Output of a DFT surrogate

monoclinic LaNb2AgPtO9 in #14
functional: ML-r2SCAN
predicted electronic band gap: 1.6 eV

YPt3 contact on InAlAs2(110)
functional: ML-r2SCAN
interfacial energy per unit area (γ_int): 0.2 J/m2